Estimated by a model fitted to DFT

Cmce Ga(111) on Fm-3m PbSe(110)
functional: ML-r²SCAN+rVV10
remark: this method failed a lab check: work of separation
work of separation: 0.93 J/m²

orthorhombic LaRh (001)/tetragonal Cu2CdSiTe4 (001) interface
functional: ML-r²SCAN+rVV10
remark: this method failed a lab check: work of separation
work of separation: 1.44 J/m²

C15 HfMo2 (100)/C15 YRh2 (100) interface
functional: ML-r²SCAN+rVV10
work of separation: 5.75 J/m²

tetragonal ZrAl3 (001)/tetragonal Zr5Te4 (100) interface
functional: ML-r²SCAN+rVV10
work of separation: 0.87 J/m²

hexagonal Hf3Al3C5 (0001)/hexagonal HfB2 (11-20) interface
functional: ML-r²SCAN+rVV10
work of separation: 3.33 J/m²

P63/mmc BN(0001) on R3m KNO3(11-20)
functional: ML-r²SCAN+rVV10
work of separation: 0.29 J/m²

cubic NdB6 (111)/trigonal Sc2C (0001) interface
functional: ML-r²SCAN+rVV10
work of separation: 2.76 J/m²

cubic LaZn (111)/cubic PrB6 (111) interface
functional: ML-r²SCAN+rVV10
work of separation: 1.9 J/m²

R-3c Ti2O3(0001) on P-421m BaSe3(100)
functional: ML-r²SCAN+rVV10
remark: this method failed a lab check: work of separation
work of separation: 2.22 J/m²

orthorhombic CaTiO3 (100)/rhombohedral ZnSnF6 (01-12) interface
functional: ML-r²SCAN+rVV10
work of separation: 1.08 J/m²

fluorite-type PtIn2 (111)/monoclinic MnPS3 (001) interface
functional: ML-r²SCAN+rVV10
remark: this method failed a lab check: work of separation
work of separation: 0.39 J/m²

tetragonal Pt3Ge (101)/rock-salt TbAs (100) interface
functional: ML-r²SCAN+rVV10
work of separation: 2.18 J/m²